According to ML-r2SCAN, PdPtSe2 (P42/m, no. 84) (temperature: 300) has a κ_L (avg., isotopically pure, 300 K, r2SCAN-BTE) of 13.3 W m-1 K-1. According to ML-r2SCAN+rVV10, Sr2O3 (C2/m, no. 12) (temperature: 300) has a κ_L (avg., isotopically pure, 300 K, r2SCAN-BTE) of 3.04 W m-1 K-1. At the ML-r2SCAN+rVV10 level, Ni (111) on a VB (111) substrate (remark: this method failed a lab check) shows a work of separation W_sep of 4.89 J/m2. According to ML-r2SCAN with hybrid band edges, amorphous Zn0.8Ge0.2O1.2 on 4H-SiC (remark: a learned potential made the glass; this method failed a lab check) has a conduction band offset (insulator relative to the semiconductor) of -1.39 eV. At the ML-r2SCAN+U level, PbSrCrF6 (P21/c, no. 14) shows a modulus of rigidity of 21.0 GPa. At the ML-r2SCAN with HSE06's shift level, Bi2O3-Sc2O3-HfO2-ZrO2 glass (21.9 mol% HfO2, 21.9 mol% ZrO2 and 21.1 mol% Sc2O3, balance Bi2O3) (remark: a learned potential made the glass; this method failed a lab check) shows an estimated Tauc optical gap of 3.54 eV. At the ML-r2SCAN level, the neutral nitrogen vacancy in Ti6V9Sn5N10 (Cm, no. 8) (N-rich limit) shows an E_f of 2.70 eV. At the ML-r2SCAN level, MgSi3 on amorphous Al2O3 (remark: a learned potential made the glass; this method failed a lab check) shows an effective metal work function of 3.57 eV. At the ML-r2SCAN level, the neutral yttrium vacancy in Y2MgSc2Ag4S9 (P-1, no. 2) (Y-rich limit) shows an E_f of 8.10 eV. According to ML-r2SCAN, Ca2Os3B5 (C2, no. 5) has a bulk modulus K of 166 GPa. According to ML-r2SCAN+rVV10, tetragonal MgF2 (110) on cubic AlAs (100) (remark: this method failed a lab check) has a work of separation W_sep of 0.72 J/m2. According to ML-r2SCAN, Y4ZnCu4Ni4Pt2O18 (P-31c, no. 163) has a bulk modulus K of 164 GPa.